{"compound": "orthorhombic rubidium silicate", "space_group": "Cmcm", "method": "ML-r2SCAN", "hole mass [mₑ]": 4.6}
{"compound": "V3CoAg2Ge3O12", "space_group": "C2/c", "method": "ML-r2SCAN+U", "hole mass [mₑ]": 12.3}
{"compound": "NaTl2SnF6", "space_group": "I4/m", "method": "ML-r2SCAN+U+rVV10", "hole mass [mₑ]": 3.8}
{"compound": "C10H16Li4N2O10", "space_group": "P-1", "method": "ML-r2SCAN+rVV10", "hole mass [mₑ]": 14.3}